Estimated by a model fitted to DFT

cubic BN, 1NN complex of the N vacancy with interstitial Cr by ML-estimated HSE06 -> stabilization energy of the pair in v_N(+1) + Cr_i(+2) → v_N–Cr_i(+3) -0.07 eV
InP, interstitial Ru, q = +3, zinc-blende by surrogate HSE06 -> migration enthalpy 1.63 eV
monoclinic ZrO2, Ga on the O site beside an Al_Zr substitution by ML-predicted HSE06 (remark: shallow levels aren't counted) -> ε(-1/-2) − E_V 3.67 eV
zinc-blende ZnTe, 1NN complex of interstitial Na with a single Cu interstitial by ML-predicted HSE06 -> pair binding energy (Cu_i(-1) + Na_i(+1) → Cu_i–Na_i(0)) 0.62 eV
AlN in P63mc, Se(N) diffusing via V(N), q = -2, wurtzite by ML-estimated r2SCAN -> energy barrier for diffusion (excluding formation) 5.04 eV
C in Fd-3m, Be on C's site next to interstitial Fe by ML-predicted HSE06 (remark: shallow levels aren't counted) -> +1/0 thermodynamic level (from VBM) 1.39 eV
HfZrO4 in Pc, La on the Hf site paired with a missing Hf atom, an ordered alloy by surrogate HSE06 -> E_B (neutral) 1.22 eV
baddeleyite-type HfO2, F at an interstitial site and Re occupying one Hf site side by side by ML-estimated HSE06 (remark: shallow levels aren't counted) -> thermodynamic 0/-1 level above the valence band 3.92 eV
α-Al2O3 in R-3c, Cu on Al's site next to interstitial Na by ML-HSE06 -> binding energy at E_F = mid-gap 1.47 eV
α-quartz SiO2 in P3221, Li on Si's site next to Mg on Si's site by estimated HSE06 (remark: shallow levels aren't counted) -> transition level above valence band (-4/-5) 5.62 eV
rhombohedral LaAlO3 in R-3c, nearest-neighbor pair of carbon substituting for lanthanum and carbon substituting for lanthanum by ML-estimated HSE06 (remark: shallow levels aren't counted) -> 0/-2 level relative to the VBM 3.28 eV
bixbyite In2O3, complex of Ni substituting for In and a Re_In substitution by ML-HSE06 -> binding energy for Ni_In(-1) + Re_In(+1) → Ni_In–Re_In(0) 0.59 eV
hexagonal La2O3 in P-3m1, C_La-C_La pair by ML-estimated HSE06 -> Fermi-level-dependent binding energy at mid-gap 1.2 eV
cubic BAs in F-43m, Sc_B-Be_i pair by ML-HSE06 -> binding energy (positive if they attract) (between neutral defects) 0.23 eV
ZnSe in F-43m, As_Zn–V_Zn pair with charge -1, zinc-blende by ML-predicted r2SCAN -> kinetic barrier to long-range diffusion 1.74 eV
orthorhombic NiSi, substitutional K on the Ni sublattice diffusing with a Ni vacancy by ML-r2SCAN -> migration energy 2.63 eV